C5H3Br2N in I4/mmm | ML-r2SCAN+rVV10 | me*: 3.6 mₑ
Cu2ZrS3 in P21/c | ML-r2SCAN | me*: 0.83 mₑ
CsNaFe9(AsO4)6F2 in P-1 | ML-r2SCAN+U | me*: 0.69 mₑ
potassium hyperoxide (KO2) in P21/c | ML-HSE06 | me*: 5.0 mₑ
Ag2Be17S18 in P-421m | ML-r2SCAN | me*: 0.64 mₑ
Ca2BiF in I212121 | ML-r2SCAN+rVV10 | me*: 0.42 mₑ
ordered Ba0.75Sr2.25ReHN4 in Cmm2 | ML-r2SCAN | me*: 2.03 mₑ
K2MnBr4 in Pnma | ML-r2SCAN+U+rVV10 | me*: 0.50 mₑ
CaNiGeO4 in Imma | ML-HSE06 with spin-orbit coupling where it matters | me*: 0.39 mₑ
Na4Y2HoTlO8 in P-1 | ML-r2SCAN | me*: 0.55 mₑ
Sr2TiO(AsO4)2 in Cc | ML-r2SCAN | me*: 2.76 mₑ
Mg12TiGe3O20 in P212121 | ML-r2SCAN | me*: 4.4 mₑ
ordered TlPBr0.125Cl0.875 in P4/mmm | ML-r2SCAN+rVV10 | me*: 0.69 mₑ
B1 sodium iodide | ML-r2SCAN+rVV10 | me*: 0.28 mₑ
Na2(HPO3F)2·5H2O in C2/c | ML-r2SCAN+rVV10 | me*: 0.56 mₑ
Mg2CdSbP in Cmc21 | ML-r2SCAN+rVV10 | me*: 0.224 mₑ
Sr2ZnMoO6 in I4/m | ML-r2SCAN+rVV10 | me*: 1.98 mₑ
Lu2(CN2)NBr in P-43m | ML-r2SCAN | me*: 0.67 mₑ
Tl4SnS4 in Cc | ML-r2SCAN+rVV10 | me*: 0.71 mₑ
cesium tetrathioarsenate (Cs3AsS4) in Pnma | ML-r2SCAN+rVV10 | me*: 1.21 mₑ
CoCrV4O12 in P1 | ML-r2SCAN+U | me*: 6.1 mₑ
LaVF5 in C2/c | ML-r2SCAN+U | me*: 6.5 mₑ
Y2GeCl2 in R-3m | ML-r2SCAN+rVV10 | me*: 0.39 mₑ
cobalt(II) pyroarsenate (Co2As2O7) in C2/c | ML-r2SCAN+U | me*: 0.42 mₑ
neodymium cobalt oxide (NdCoO3) in Pnma | ML-r2SCAN+U | me*: 1.27 mₑ
CaZrTiGeO7 in P-1 | ML-r2SCAN | me*: 5.1 mₑ
Na2Ge3P3 in C2/m | ML-r2SCAN | me*: 0.55 mₑ
CuIn5Se8 in P-42m | ML-r2SCAN | me*: 0.126 mₑ
BaPo2O5 in P21/c | ML-r2SCAN | me*: 1.09 mₑ
MoNb2O6 in P-1 | ML-r2SCAN+U | me*: 1.87 mₑ
lanthanum fluoroselenide (LaSeF) in Pnma | ML-r2SCAN+rVV10 | me*: 0.88 mₑ
KSc(CO3)2 in R-3 | ML-r2SCAN | me*: 1.73 mₑ